Calculated results with some random noise added

bixbyite In2O3, complex of Mo at an In site and interstitial H by approximate HSE06 → transition level above valence band (+3/+2) 1.99 eV
theta-Al2O3, complex of Mg replacing an Al atom and a vacancy on the Al site by approximate HSE06 (remark: Mg_Al–v_Al(-3) may not be converged; Mg_Al–v_Al(-4) may not be converged; Mg_Al–v_Al can rearrange into a lower defect) → transition level above valence band (-3/-4) 2.55 eV